Surrogate-model predictions for real and hypothetical materials.

KSb4F13 (I4/m, No. 87) was studied in ML-r²SCAN+rVV10 (remark: without LO-TO splitting), where its highest-frequency Γ mode without LO–TO splitting equals 578 cm-1.
AuSn4Se2S (P2/m, No. 10) was studied in ML-r²SCAN+rVV10 (remark: without LO-TO splitting), where its highest-frequency Γ mode without LO–TO splitting equals 181 cm-1.
Within ML-r²SCAN+U, In31RuO32 (I4mm, No. 107) (remark: without LO-TO splitting) is found to have a highest-frequency Γ mode without LO–TO splitting of 604 cm-1.
Within ML-r²SCAN+rVV10, Ra(AsF6)F (P-1, No. 2) (remark: without LO-TO splitting) is found to have a highest-frequency Γ mode without LO–TO splitting of 718 cm-1.
FeSeBiO6 (P4_2nm, No. 102) was studied in ML-r²SCAN+U (remark: without LO-TO splitting), where its highest-frequency Γ mode without LO–TO splitting equals 740 cm-1.
C16H24NaRbTa4O12 (I4/m) was studied in ML-r²SCAN+rVV10 (remark: without LO-TO splitting), where its highest-frequency Γ mode without LO–TO splitting equals 3308 cm-1.
Within ML-DFT (r2SCAN), Rb3PdO6 (R-3) (remark: without LO-TO splitting) is found to have a highest-frequency Γ mode without LO–TO splitting of 768 cm-1.
Li3Pb2NpS6 (I4_1/acd, No. 142) was studied in ML-r²SCANh (remark: without LO-TO splitting), where its highest-frequency Γ mode without LO–TO splitting equals 345 cm-1.